compound & space group & system & functional & E_vac − E_VBM [eV] \\
\hline
Zn₄BeSe₅ & I-4m2 & (001)-oriented surface, from the bulk band edges & ML-DFT (r2SCAN) & 5.58 \\
ordered Li₃Sn₀.₂₅Ge₀.₇₅S₂ & P1 & (011)-oriented surface, from the bulk band edges & ML-DFT (r2SCAN) & 4.03 \\